| Formula | Method | Remark | Result |
|---|---|---|---|
| InAs0.875Sb0.125/AlAs0.6875Sb0.3125 on GaSb(001) | ML-HSE06+SOC | this method failed a lab check | conduction-band edge of AlAs<sub>0.6875</sub>Sb<sub>0.3125</sub> above that of InAs<sub>0.875</sub>Sb<sub>0.125</sub> 0.94 eV |
| In0.9375Ga0.0625As/In0.1875Al0.8125Sb on GaSb(001) | ML-HSE06+SOC | this method failed a lab check | conduction-band edge of In<sub>0.1875</sub>Al<sub>0.8125</sub>Sb above that of In<sub>0.9375</sub>Ga<sub>0.0625</sub>As 1.40 eV |
| In<sub>x</sub>Ga<sub>1−x</sub>As (x = 0.125)/In<sub>0.6875</sub>Ga<sub>0.3125</sub>As<sub>0.3125</sub>P<sub>0.6875</sub> (substrate: InP(001)) | ML-HSE06+SOC | this method failed a lab check | conduction-band edge of In<sub>0.6875</sub>Ga<sub>0.3125</sub>As<sub>0.3125</sub>P<sub>0.6875</sub> above that of In<sub>0.125</sub>Ga<sub>0.875</sub>As 0.12 eV |
| In0.25Ga0.75Sb/In0.8125Al0.1875Sb on GaSb(001) | ML-HSE06+SOC | this method failed a lab check | conduction-band edge of In<sub>0.8125</sub>Al<sub>0.1875</sub>Sb above that of In<sub>0.25</sub>Ga<sub>0.75</sub>Sb 0.18 eV |
| Al<sub>0.3125</sub>Ga<sub>0.6875</sub>P<sub>0.6875</sub>Sb<sub>0.3125</sub>/MgS<sub>1−x</sub>Te<sub>x</sub> (x = 0.5625) (substrate: CdSe<sub>0.6875</sub>Te<sub>0.3125</sub>(001)) | ML-HSE06+SOC | this method failed a lab check | conduction-band edge of MgS<sub>0.4375</sub>Te<sub>0.5625</sub> above that of Al<sub>0.3125</sub>Ga<sub>0.6875</sub>P<sub>0.6875</sub>Sb<sub>0.3125</sub> 0.91 eV |
| InAs0.3125P0.6875/Cd0.1875Mg0.8125S0.125Se0.875 on InP(001) | ML-HSE06+SOC | this method failed a lab check | conduction-band edge of Cd<sub>0.1875</sub>Mg<sub>0.8125</sub>S<sub>0.125</sub>Se<sub>0.875</sub> above that of InAs<sub>0.3125</sub>P<sub>0.6875</sub> 0.69 eV |
| Al<sub>0.875</sub>Ga<sub>0.125</sub>P<sub>0.6875</sub>Sb<sub>0.3125</sub>/AlAs (substrate: In<sub>0.8125</sub>Ga<sub>0.1875</sub>As<sub>0.3125</sub>P<sub>0.6875</sub>(001)) | ML-HSE06+SOC | this method failed a lab check | conduction-band edge of AlAs above that of Al<sub>0.875</sub>Ga<sub>0.125</sub>P<sub>0.6875</sub>Sb<sub>0.3125</sub> 0.12 eV |
| In<sub>0.25</sub>Ga<sub>0.75</sub>As<sub>0.6875</sub>P<sub>0.3125</sub>/Hg<sub>0.3125</sub>Zn<sub>0.5625</sub>Mg<sub>0.125</sub>S<sub>0.3125</sub>Se<sub>0.6875</sub> (substrate: Zn<sub>0.875</sub>Cd<sub>0.125</sub>Se(001)) | ML-HSE06+SOC | this method failed a lab check | conduction-band edge of Hg<sub>0.3125</sub>Zn<sub>0.5625</sub>Mg<sub>0.125</sub>S<sub>0.3125</sub>Se<sub>0.6875</sub> above that of In<sub>0.25</sub>Ga<sub>0.75</sub>As<sub>0.6875</sub>P<sub>0.3125</sub> -0.36 eV |
| InAs/Zn<sub>x</sub>Mg<sub>1−x</sub>Se (x = 0.125) (substrate: InP(001)) | ML-HSE06+SOC | this method failed a lab check | conduction-band edge of Zn<sub>0.125</sub>Mg<sub>0.875</sub>Se above that of InAs 1.16 eV |
| GaAs0.5Sb0.5/GaP on AlSb(110) | ML-HSE06+SOC | this method failed a lab check | conduction-band edge of GaP above that of GaAs<sub>0.5</sub>Sb<sub>0.5</sub> -0.15 eV |
| Cd<sub>x</sub>Mg<sub>1−x</sub>S (x = 0.3125)/In<sub>x</sub>Ga<sub>1−x</sub>As (x = 0.3125) (substrate: GaAs(001)) | ML-HSE06+SOC | this method failed a lab check | conduction-band edge of In<sub>0.3125</sub>Ga<sub>0.6875</sub>As above that of Cd<sub>0.3125</sub>Mg<sub>0.6875</sub>S -0.43 eV |
| In<sub>0.3125</sub>Al<sub>0.3125</sub>Ga<sub>0.375</sub>As<sub>0.4375</sub>Sb<sub>0.5625</sub>/In<sub>x</sub>Ga<sub>1−x</sub>As (x = 0.4375) (substrate: GaP(001)) | ML-HSE06+SOC | this method failed a lab check | conduction-band edge of In<sub>0.4375</sub>Ga<sub>0.5625</sub>As above that of In<sub>0.3125</sub>Al<sub>0.3125</sub>Ga<sub>0.375</sub>As<sub>0.4375</sub>Sb<sub>0.5625</sub> -0.09 eV |
| In<sub>0.8125</sub>Al<sub>0.1875</sub>As<sub>0.625</sub>Sb<sub>0.375</sub>/In<sub>0.125</sub>Al<sub>0.375</sub>Ga<sub>0.5</sub>As (substrate: InP(001)) | ML-HSE06+SOC | this method failed a lab check | conduction-band edge of In<sub>0.125</sub>Al<sub>0.375</sub>Ga<sub>0.5</sub>As above that of In<sub>0.8125</sub>Al<sub>0.1875</sub>As<sub>0.625</sub>Sb<sub>0.375</sub> 0.25 eV |
| In<sub>x</sub>Al<sub>1−x</sub>P (x = 0.6875)/GaAs<sub>1−x</sub>Sb<sub>x</sub> (x = 0.5) (substrate: In<sub>0.125</sub>Al<sub>0.875</sub>As(001)) | ML-HSE06+SOC | this method failed a lab check | conduction-band edge of GaAs<sub>0.5</sub>Sb<sub>0.5</sub> above that of In<sub>0.6875</sub>Al<sub>0.3125</sub>P -0.13 eV |
| Hg<sub>0.625</sub>Mg<sub>0.375</sub>S<sub>0.8125</sub>Se<sub>0.1875</sub>/InAs<sub>1−x</sub>P<sub>x</sub> (x = 0.875) (substrate: GaSb(110)) | ML-HSE06+SOC | this method failed a lab check | conduction-band edge of InAs<sub>0.125</sub>P<sub>0.875</sub> above that of Hg<sub>0.625</sub>Mg<sub>0.375</sub>S<sub>0.8125</sub>Se<sub>0.1875</sub> 0.25 eV |
| In<sub>0.75</sub>Ga<sub>0.25</sub>As<sub>0.5625</sub>P<sub>0.4375</sub>/In<sub>0.1875</sub>Al<sub>0.8125</sub>As<sub>0.8125</sub>Sb<sub>0.1875</sub> (substrate: InP(001)) | ML-HSE06+SOC | this method failed a lab check | conduction-band edge of In<sub>0.1875</sub>Al<sub>0.8125</sub>As<sub>0.8125</sub>Sb<sub>0.1875</sub> above that of In<sub>0.75</sub>Ga<sub>0.25</sub>As<sub>0.5625</sub>P<sub>0.4375</sub> 0.78 eV |
| In0.8125Ga0.1875As/AlAs0.0625Sb0.9375 on InP(001) | ML-HSE06+SOC | this method failed a lab check | conduction-band edge of AlAs<sub>0.0625</sub>Sb<sub>0.9375</sub> above that of In<sub>0.8125</sub>Ga<sub>0.1875</sub>As 1.01 eV |
| Cd0.125Mg0.875S/Al0.5Ga0.5P on GaAs(001) | ML-HSE06+SOC | this method failed a lab check | conduction-band edge of Al<sub>0.5</sub>Ga<sub>0.5</sub>P above that of Cd<sub>0.125</sub>Mg<sub>0.875</sub>S -0.32 eV |
| In<sub>x</sub>Al<sub>1−x</sub>N (x = 0.25)/Al<sub>x</sub>Ga<sub>1−x</sub>N (x = 0.875) (substrate: In<sub>0.125</sub>Ga<sub>0.875</sub>N(0001)) | ML-HSE06+SOC | this method failed a lab check | conduction-band edge of Al<sub>0.875</sub>Ga<sub>0.125</sub>N above that of In<sub>0.25</sub>Al<sub>0.75</sub>N 0.94 eV |
| In<sub>0.4375</sub>Ga<sub>0.5625</sub>As<sub>0.3125</sub>P<sub>0.6875</sub>/In<sub>x</sub>Al<sub>1−x</sub>As (x = 0.75) (substrate: InP(001)) | ML-HSE06+SOC | this method failed a lab check | conduction-band edge of In<sub>0.75</sub>Al<sub>0.25</sub>As above that of In<sub>0.4375</sub>Ga<sub>0.5625</sub>As<sub>0.3125</sub>P<sub>0.6875</sub> -0.17 eV |
| GaAs<sub>1−x</sub>Sb<sub>x</sub> (x = 0.1875)/In<sub>0.0625</sub>Al<sub>0.4375</sub>Ga<sub>0.5</sub>As (substrate: Al<sub>0.5</sub>Ga<sub>0.5</sub>As(110)) | ML-HSE06+SOC | this method failed a lab check | conduction-band edge of In<sub>0.0625</sub>Al<sub>0.4375</sub>Ga<sub>0.5</sub>As above that of GaAs<sub>0.8125</sub>Sb<sub>0.1875</sub> 0.28 eV |
| In<sub>x</sub>Ga<sub>1−x</sub>As (x = 0.375)/Si<sub>0.625</sub>Ge<sub>0.25</sub>Sn<sub>0.125</sub> (substrate: GaAs(001)) | ML-HSE06+SOC | this method failed a lab check | conduction-band edge of Si<sub>0.625</sub>Ge<sub>0.25</sub>Sn<sub>0.125</sub> above that of In<sub>0.375</sub>Ga<sub>0.625</sub>As 0.17 eV |
| In<sub>0.625</sub>Al<sub>0.0625</sub>Ga<sub>0.3125</sub>Sb/GaAs<sub>1−x</sub>Sb<sub>x</sub> (x = 0.9375) (substrate: CdSe(001)) | ML-HSE06+SOC | this method failed a lab check | conduction-band edge of GaAs<sub>0.0625</sub>Sb<sub>0.9375</sub> above that of In<sub>0.625</sub>Al<sub>0.0625</sub>Ga<sub>0.3125</sub>Sb 0.05 eV |
| Hg<sub>x</sub>Zn<sub>1−x</sub>S (x = 0.375)/In<sub>x</sub>Al<sub>1−x</sub>P (x = 0.25) (substrate: GaAs(001)) | ML-HSE06+SOC | this method failed a lab check | conduction-band edge of In<sub>0.25</sub>Al<sub>0.75</sub>P above that of Hg<sub>0.375</sub>Zn<sub>0.625</sub>S 0.59 eV |
| Zn<sub>x</sub>Mg<sub>1−x</sub>Se (x = 0.75)/ZnSe<sub>1−x</sub>Te<sub>x</sub> (x = 0.125) (substrate: Zn<sub>0.6875</sub>Mg<sub>0.3125</sub>Se(001)) | ML-HSE06+SOC | this method failed a lab check | conduction-band edge of ZnSe<sub>0.875</sub>Te<sub>0.125</sub> above that of Zn<sub>0.75</sub>Mg<sub>0.25</sub>Se -0.03 eV |
| AlAs<sub>1−x</sub>Sb<sub>x</sub> (x = 0.125)/In<sub>0.5</sub>Al<sub>0.125</sub>Ga<sub>0.375</sub>As<sub>0.5</sub>P<sub>0.5</sub> (substrate: GaAs(110)) | ML-HSE06+SOC | this method failed a lab check | conduction-band edge of In<sub>0.5</sub>Al<sub>0.125</sub>Ga<sub>0.375</sub>As<sub>0.5</sub>P<sub>0.5</sub> above that of AlAs<sub>0.875</sub>Sb<sub>0.125</sub> 0.01 eV |
| GaAs<sub>1−x</sub>Sb<sub>x</sub> (x = 0.5)/GaAs<sub>1−x</sub>Sb<sub>x</sub> (x = 0.8125) (substrate: InAs(110)) | ML-HSE06+SOC | this method failed a lab check | conduction-band edge of GaAs<sub>0.1875</sub>Sb<sub>0.8125</sub> above that of GaAs<sub>0.5</sub>Sb<sub>0.5</sub> 0.33 eV |
| GaAs<sub>1−x</sub>Sb<sub>x</sub> (x = 0.5)/Al<sub>0.5625</sub>Ga<sub>0.4375</sub>P<sub>0.9375</sub>Sb<sub>0.0625</sub> (substrate: InP(110)) | ML-HSE06+SOC | this method failed a lab check | conduction-band edge of Al<sub>0.5625</sub>Ga<sub>0.4375</sub>P<sub>0.9375</sub>Sb<sub>0.0625</sub> above that of GaAs<sub>0.5</sub>Sb<sub>0.5</sub> -0.09 eV |
| Al<sub>x</sub>Ga<sub>1−x</sub>N (x = 0.625)/In<sub>x</sub>Al<sub>1−x</sub>N (x = 0.3125) (substrate: GaN(10−10)) | ML-HSE06+SOC | this method failed a lab check | conduction-band edge of In<sub>0.3125</sub>Al<sub>0.6875</sub>N above that of Al<sub>0.625</sub>Ga<sub>0.375</sub>N -0.84 eV |
| In0.0625Ga0.9375As0.875Sb0.125/Ga on Si(001) | ML-HSE06+SOC | this method failed a lab check | conduction-band edge of Ga above that of In<sub>0.0625</sub>Ga<sub>0.9375</sub>As<sub>0.875</sub>Sb<sub>0.125</sub> 0.06 eV |
| Si0.34375Ge0.65625/In0.5Ga0.5As0.125P0.875 on Si0.75Ge0.25(001) | ML-HSE06+SOC | this method failed a lab check | conduction-band edge of In<sub>0.5</sub>Ga<sub>0.5</sub>As<sub>0.125</sub>P<sub>0.875</sub> above that of Si<sub>0.34375</sub>Ge<sub>0.65625</sub> 0.11 eV |
| CdS<sub>1−x</sub>Te<sub>x</sub> (x = 0.75)/GaSb (substrate: CdTe(001)) | ML-HSE06+SOC | this method failed a lab check | conduction-band edge of GaSb above that of CdS<sub>0.25</sub>Te<sub>0.75</sub> -0.10 eV |